Rough figures, taken from calculations and perturbed at random.

We consider a complex of a carbon dopant on an oxygen site and a vacancy on the oxygen sublattice in ordered Hf0.5Zr0.5O2 (Pc, an ordered alloy), for which the approximate DFT-HSE06 metastable transition level below conduction band (-2/-3) is 0.16 eV.
With exchange and correlation described by approximate DFT-HSE06, the metastable transition level below conduction band (+1/0) for W on Hf's site next to a vacancy of Hf in HfZrO4 (Pc, an ordered alloy) (remark: the host may rearrange around W_Hf–v_Hf(+1); W_Hf–v_Hf can rearrange into a lower defect; a level of W_Hf–v_Hf may be missing) is 3.66 eV.
Property: metastable transition level below conduction band (+3/+2); system: a complex of a sulfur dopant on an oxygen site and a strontium dopant on a hafnium site in monoclinic HfO2 (P21/c); approximate DFT-HSE06 value: about 4.69 eV.
The approximate DFT-HSE06 value of the metastable transition level below conduction band (+1/0) for C on N's site next to Li on Ga's site in wurtzite GaN (P63mc) (remark: C_N–Li_Ga can rearrange into a lower defect) is 0.83 eV.
Property: metastable transition level below conduction band (+2/+1); system: a complex of a vacancy on the silicon sublattice and an oxygen interstitial defect in β-Si3N4 (remark: v_Si–O_i(+2) can rearrange into a lower defect; v_Si–O_i can rearrange into a lower defect); approximate DFT-HSE06 value: about 4.4 eV.
The metastable transition level below conduction band (+1/0) for a complex of a magnesium dopant on a hafnium site and a sulfur dopant on an oxygen site in m-HfO2, according to approximate DFT-HSE06, is about 3.78 eV.
For a complex of a gallium dopant on a cadmium site and an indium dopant on a cadmium site in zinc-blende CdTe, approximate DFT-HSE06 gives the metastable transition level below conduction band (+2/+1) as about 0.53 eV.
